Neither calculated nor measured, every value below is a machine-learned model's estimate of what the named method would find. Some random noise has been added.

The surrogate HSE06 hybrid DFT functional places the binding energy Eb (energy released on pairing) for neutral pair from neutral constituents for the (V_Ge + Se_Ge) complex in zinc-blende Si0.5Ge0.5 (F-43m, an ordered alloy) at 2.86 eV.
Method: surrogate HSE06 hybrid DFT; property: complex binding energy for neutral defects (positive = bound); structure: Fe on Ge's site next to interstitial H in zinc-blende SiGe (F-43m, an ordered alloy); value: 2.2 eV.
The surrogate HSE06 hybrid DFT number for the binding energy (positive if they attract) (between neutral defects) of a substitutional F atom complexed with a substitutional Ti atom (F<sub>Ge</sub>–Ti<sub>Ge</sub>) in α-Ge is 2.2 eV.
The surrogate HSE06 hybrid DFT result for the binding energy (positive if they attract) (between neutral defects) of interstitial zinc complexed with interstitial molybdenum in Si-I is 1.0 eV.
The Eb (energy released on pairing) for neutral pair from neutral constituents that surrogate HSE06 hybrid DFT assigns to Al on a lattice site next to Ca on a lattice site in germanium is 0.6 eV.
Estimated attachment energy (one extra neutral interstitial joining a neutral cluster, positive if bound) for an interstitial Sc atom bound to the As2V complex in diamond cubic Si (surrogate HSE06 hybrid DFT): about 3.16 eV.
